Estimates from a network trained on simulations for real and hypothetical materials (not simulated directly)

According to ML-r2SCAN with HSE06's shift, amorphous (Al2O3)0.587(BaO)0.413 (remark: a learned potential made the glass; this method failed a lab check) has a predicted Tauc gap of 5.46 eV.
According to ML-r2SCAN with HSE06's shift, amorphous Al0.76Sr0.24O0.82N0.37 (remark: a learned potential made the glass; this method failed a lab check) has a predicted Tauc gap of 4.16 eV.
According to ML-r2SCAN with HSE06's shift, amorphous Al0.59Hf0.26Si0.15O0.68N0.68 (remark: a learned potential made the glass; this method failed a lab check) has a predicted Tauc gap of 4.07 eV.
According to ML-r2SCAN with HSE06's shift, amorphous Bi4Zn4Te92 (at.%) (remark: a learned potential made the glass; this method failed a lab check) has a predicted Tauc gap of 0.52 eV.
According to ML-r2SCAN with HSE06's shift, amorphous (Ta2O5)0.227(TiO2)0.405(WO3)0.368 (remark: a learned potential made the glass; this method failed a lab check) has a predicted Tauc gap of 4.10 eV.
At the ML-r2SCAN with HSE06's shift level, amorphous Ta20Ge23Sb31Te26 (at.%) (remark: a learned potential made the glass; this method failed a lab check) shows a predicted Tauc gap of 0.92 eV.
According to ML-r2SCAN with HSE06's shift, amorphous Sc0.95Mg0.05O1.33N0.1 (remark: a learned potential made the glass; this method failed a lab check) has a predicted Tauc gap of 4.35 eV.
At the ML-r2SCAN with HSE06's shift level, amorphous HfO2–SiO2–ZrO2 (40 mol% HfO2, 36 mol% SiO2, 24 mol% ZrO2) (remark: a learned potential made the glass; this method failed a lab check) shows a predicted Tauc gap of 5.57 eV.